Rough figures, taken from calculations and perturbed at random

At the approximate HSE06 level, interstitial O next to interstitial O in monoclinic HfO2 [P21/c] (remark: O_i–O_i(0) is lower with its parts further apart) shows a transition level above valence band (0/-2) of 2.3 eV. According to approximate HSE06, the vacancy–Si complex (V_Al–Si_Al) in α-Al₂O₃ (remark: Si_Al–v_Al can rearrange into a lower defect) has a transition level above valence band (-1/-2) of 2.21 eV. According to approximate HSE06, the Sn–B complex (Sn_Si–B_Si) in diamond cubic Si has a binding energy (positive if they attract) (between neutral defects) of 0.56 eV. According to approximate r2SCAN, diffusion of the Ge_Si-V_Si complex in 3C-SiC (charge state -1, unpaired electrons: 3) (remark: If the spin changes on the way, to 1 unpaired electrons, the barrier in r2SCAN could be as low as 3.52 eV; If the spin changes on the way, to 1 unpaired electrons, the barrier in HSE06 could be as low as 3.47 eV) has a migration barrier (in all three dimensions) of 3.98 eV. According to approximate HSE06, the Si–Sc complex (Si_Zr–Sc_Zr) in monoclinic ZrO₂ [P2₁/c] has a transition level above valence band (0/-1) of 0.21 eV. At the approximate HSE06 level, the vacancy–B complex (V_O–B_Si) in α-quartz SiO₂ shows a transition level above valence band (+1/0) of 4.93 eV. At the approximate r2SCAN level, Hf migration by the interstitial mechanism in GaAs [F-43m] (zinc-blende, charge +2, unpaired electrons: 2) (remark: The search reached its limit of time before it had tried every likely hop, so a lower path is likelier than usual; If the spin changes on the way, to 0 unpaired electrons, the barrier in r2SCAN could be as low as 0.98 eV; If the spin changes on the way, to 0 unpaired electrons, the barrier in HSE06 could be as low as 1.01 eV) shows a migration barrier (in all three dimensions) of 1.75 eV. At the approximate HSE06 level, the Y–N complex (Y_Zr–N_O) in ordered Hf₀.₅Zr₀.₅O₂ [Pc] (modeled as an ordered alloy) (remark: the host may rearrange around N_O–Y_Zr(+6); N_O–Y_Zr(+6) may not be converged; the host may rearrange around N_O–Y_Zr(+4); N_O–Y_Zr(+4) may not be converged) shows a transition level above valence band (+6/+4) of 0.86 eV. According to approximate HSE06, the O–Li complex (O_N–Li_Ga) in wurtzite GaN has a binding energy (positive if they attract) (Fermi level at the conduction band's bottom) of 1.93 eV. At the approximate HSE06 level, the vacancy–P complex (V_Si–P_Si) in zircon-type ZrSiO₄ (remark: the host may rearrange around P_Si–v_Si(+3); P_Si–v_Si(+3) has rearranged away from the named sites; the host may rearrange around P_Si–v_Si(+2); P_Si–v_Si can rearrange into a lower defect; a lower state of P_Si–v_Si(+2) may be missing; a lower state of P_Si–v_Si(+3) may be missing) shows a transition level below conduction band (+3/+2) of 6.05 eV. At the approximate HSE06 level, Mn migration by the interstitial mechanism in GeO2 [P3121] (α-quartz, charge +2, unpaired electrons: 5) shows a migration barrier (along [0 0 1]) of 0.63 eV.